rhombohedral Na2O6SnTe in R3
functional: ML-r²SCAN
electron mass (in the ab plane): 0.40 m_e